Surrogate-model predictions

With surrogate r2SCAN+rVV10, we obtain for I4/mcm CoSn2(100) on Pna21 ZnCl2(100) (remark: this method failed a lab check: work of separation) a work of separation of 0.5 J/m².
Calculations on tantalum nitride (10-10) [P-6m2] on a Li₂PdO₂(011) [Immm] substrate with surrogate r2SCAN+rVV10 (remark: this method failed a lab check: work of separation) yield a work of separation of 0.8 J/m².
Calculations on Ru₂B₃(10-12) [P6₃/mmc] on a nickel subsulfide (10-11) [R32] substrate with surrogate r2SCAN+rVV10 yield a work of separation of 2.6 J/m².
With surrogate r2SCAN+rVV10, we obtain for pentavanadium trisilicide (100) [I4/mcm] on an indium antimonide (100) [F-43m] substrate (remark: this method failed a lab check: work of separation) a work of separation of 2.7 J/m².
Calculations on iron monoboride (001) [Pnma] on a Ta₆S(10-1) [C2/c] substrate with surrogate r2SCAN+rVV10 yield a work of separation of 3.5 J/m².
Calculations on yttrium disilicide (001) [I4₁/amd] on a Bi₂Al₄O₉(100) [Pbam] substrate with surrogate r2SCAN+rVV10 (remark: this method failed a lab check: work of separation) yield a work of separation of 0.3 J/m².
With surrogate r2SCAN+rVV10, we obtain for Pt(111) on C(001) (diamond structure) (remark: this method failed its lab check) a work of separation of 4.1 J/m².
Calculations on CoPt(001) [P4/mmm] on a TmMg(110) [Pm-3m] substrate with surrogate r2SCAN+rVV10 yield a work of separation of 4.3 J/m².
With surrogate r2SCAN+rVV10, we obtain for vanadium(110) [Im-3m] on a Fe₃Al₂Si₄(010) [Cmcm] substrate a work of separation of 3.8 J/m².
With surrogate r2SCAN+rVV10, we obtain for dimolybdenum carbide (101) [Pbcn] on a niobium diselenide (0001) [P6₃/mmc] substrate a work of separation of 2.4 J/m².
With surrogate r2SCAN+rVV10, we obtain for TiPtGe(110) [F-43m] on a Sr₃Sn₂O₇(100) [Cmcm] substrate a work of separation of 1.6 J/m².
Calculations on scandium diboride (10-11) [P6/mmm] on a TmAu(110) [Pm-3m] substrate with surrogate r2SCAN+rVV10 yield a work of separation of 2.5 J/m².
Calculations on titanium aluminum carbide 312 (0001) [P6₃/mmc] on a potassium phosphide (10-10) [P6₃/mmc] substrate with surrogate r2SCAN+rVV10 (remark: this method failed a lab check: work of separation) yield a work of separation of 0.6 J/m².
With surrogate r2SCAN+rVV10, we obtain for cobalt digermanide (201) [Cmce] on a strontium(0001) [P6₃/mmc] substrate a work of separation of 1.9 J/m².
Calculations on Y₃TaO₇(100) [C222₁] on a lanthanum zirconate (110) [Fd-3m] substrate with surrogate r2SCAN+rVV10 yield a work of separation of 2.5 J/m².
Calculations on yttrium dihydride (110) [Fm-3m] on a BaAg₅(11-21) [P6/mmm] substrate with surrogate r2SCAN+rVV10 yield a work of separation of 1.5 J/m².
With surrogate r2SCAN+rVV10, we obtain for praseodymium hexaboride (111) [Pm-3m] on a nickel ditelluride (0001) [P-3m1] substrate a work of separation of 0.7 J/m².
Calculations on Cmcm LaRh(001) on I4/mcm Ta2B(001) with surrogate r2SCAN+rVV10 yield a work of separation of 3.1 J/m².
Calculations on ditungsten carbide (010) [Pbcn] on a copper(100) [Fm-3m] substrate with surrogate r2SCAN+rVV10 yield a work of separation of 3.8 J/m².
With surrogate r2SCAN+rVV10, we obtain for P4/mmm NbIr(101) on R-3c Cr2O3(0001) (remark: this method failed a lab check: work of separation) a work of separation of 3 J/m².
With surrogate r2SCAN+rVV10, we obtain for VTc(110) [Pm-3m] on a rhodium(100) [Fm-3m] substrate a work of separation of 5.7 J/m².
With surrogate r2SCAN+rVV10, we obtain for MnPd(110) [P4/mmm] on a germanium(111) [Fd-3m] substrate (remark: this method failed a lab check: work of separation) a work of separation of 2.3 J/m².
Calculations on trinickel phosphide (110) [I-4] on a TiW(100) [Fd-3m] [bcc (100)] substrate with surrogate r2SCAN+rVV10 yield a work of separation of 3.9 J/m².
With surrogate r2SCAN+rVV10, we obtain for I4/m Nb5Te4(110) on I4/mmm TiGa3(101) a work of separation of 1.4 J/m².
Calculations on P-6m2 MoP(0001) on R-3m Y2C(0001) with surrogate r2SCAN+rVV10 yield a work of separation of 3.4 J/m².
Calculations on Pnma Sb2Se3(100) on F-43m ZnS(100) with surrogate r2SCAN+rVV10 yield a work of separation of 0.4 J/m².
With surrogate r2SCAN+rVV10, we obtain for niobium nitride (100) [Fm-3m] on a PdCoO₂(01-15) [R-3m] substrate a work of separation of 2.6 J/m².
Calculations on SrMg(111) [Pm-3m] on an indium phosphide (110) [F-43m] substrate with surrogate r2SCAN+rVV10 (remark: this method failed a lab check: work of separation) yield a work of separation of 1.5 J/m².
With surrogate r2SCAN+rVV10, we obtain for Immm Nb3B4(001) on P63mc AlN(11-20) (remark: this method failed a lab check: work of separation) a work of separation of 2.5 J/m².
Calculations on calcium fluoride (110) [Fm-3m] on a germanium(100) [Fd-3m] substrate with surrogate r2SCAN+rVV10 yield a work of separation of 0.4 J/m².
With surrogate r2SCAN+rVV10, we obtain for NdCd(100) [Pm-3m] on a cobalt disulfide (100) [Pa-3] substrate a work of separation of 4.5 J/m².
Calculations on trimolybdenum silicide (110) [Pm-3n] on a Co₂FeAl(110) [Fm-3m] substrate with surrogate r2SCAN+rVV10 yield a work of separation of 4.5 J/m².